Output of a DFT surrogate for possibly hypothetical materials (not calculations).

## Zn$_{0.0625}$Cd$_{0.9375}$Se/In$_{0.0625}$Al$_{0.75}$Ga$_{0.1875}$Sb heterojunction on a (001) GaSb substrate
ML-HSE06+SOC results
predicted second layer's gap: 1.35 eV

## RbH2AsO4 (Fdd2)
ML-DFT (r2SCAN) results
size of hydrostatic d: 1.51 pC/N

## Sr2ZrMoO6 (I4/mmm)
ML-r2SCAN+U results
vibrational free energy (1000 K): -263 meV/atom

## Sc3Tl3Zn2Hg2Ge3Se13 (Cm)
ML-r2SCAN+SOC results
valence spin splitting coefficient α: 0.2084 eV Å

## AgAlCd$_{2}$Se$_{4}$ (I$\bar{4}$2m)
ML-DFT (r2SCAN) results
mean longitudinal polar phonon: 25.5 meV

## Ag$_{6}$CuGa$_{4}$Sr$_{7}$ (R3m)
ML-r2SCAN+rVV10 results
predicted band gap with spin-orbit coupling: 0.00 eV

## La$_{4}$O$_{9}$Y$_{2}$ (P$\bar{3}$c1)
ML-r2SCAN+rVV10 results
gap slope with pressure: 12 meV/GPa

## CaCo$_{2}$Sn (R$\bar{3}$m)
ML-DFT (r2SCAN) results
interband ε2 (0.75 eV): 12.1

## Ga$_{2}$MgO$_{6}$Ti (P6$_{3}$mc)
ML-DFT (r2SCAN) results
density: 4.90 g/cm³

## CuCo2Se3 (P21/m)
ML-r2SCAN+rVV10 results
remark: probably metallic, and in good metals electrons carry most of the heat
minimum lattice thermal conductivity: 0.563 W/(m K)

## MnAgMg2 (P4/mmm)
ML-DFT (r2SCAN) results
reflectance (650 nm): 68.9 %

## Ba5As4 (C2/m)
ML-DFT (r2SCAN) results
elastic constant (C44): 19.0 GPa